Surrogate-model predictions

Calculations on the Sn_Al-Y_Al complex in wurtzite AlN in P63mc with ML-HSE06 yield a binding energy at E_F = the conduction band's bottom of 0.29 eV.
Calculations on the Ag interstitial [+2] in polar orthorhombic HfO2 with ML-HSE06 yield a diffusion barrier of 1.71 eV.
Calculations on the +3 state of the P interstitial in HfZrO4 in Pc (ordered ferroelectric) with ML-estimated r2SCAN yield a migration enthalpy of 1.45 eV.
Calculations on one As atom in place of a host In atom and the V_In defect on neighbouring sites in ZB InP with ML-predicted HSE06 (remark: shallow levels aren't counted) yield a +1/0 thermodynamic level (from VBM) of 0.26 eV.
Calculations on a nearest-neighbor pair of a beryllium atom at an interstitial site and sulfur in place of one oxygen atom in alpha-Al2O3 with ML-predicted HSE06 yield a binding energy at E_F = the conduction band's bottom of 0.3 eV.
Calculations on interstitial chromium paired with a nitrogen interstitial in 4H-SiC with ML-predicted HSE06 (remark: shallow levels aren't counted) yield a E(0/-1) − E_VBM of 3.03 eV.
Calculations on Y on Si's site next to interstitial H in beta-Si3N4 in P63/m with surrogate HSE06 (remark: shallow levels aren't counted) yield a ε(0/-2) referenced to the valence band edge of 4.15 eV.
Calculations on Ba replacing a Si atom paired with substitutional P on the O sublattice in alpha-quartz SiO2 with ML-estimated HSE06 (remark: shallow levels aren't counted) yield a -1/-2 level relative to the VBM of 5.96 eV.
Calculations on La substituting for Mg paired with Ti on the Mg site in MgO in Fm-3m with ML-HSE06 (remark: shallow levels aren't counted) yield a +3/+2 thermodynamic level (from VBM) of 2.68 eV.
Calculations on a native silicon interstitial neighboring vanadium in an interstitial position in c-Si with ML-estimated HSE06 (remark: shallow levels aren't counted) yield a charge-state transition level (−/0) referenced to the VBM of 1.1 eV.
With ML-estimated HSE06, we obtain for Cl on O's site next to Te on O's site in monoclinic ZrO2 (remark: shallow levels aren't counted) a transition level for +1/0 relative to the VBM of 4.77 eV.
With ML-estimated HSE06, we obtain for an Ag_In substitution paired with Ta in place of one In atom in bixbyite In2O3 a binding energy (positive if they attract) (between neutral defects) of 4.36 eV.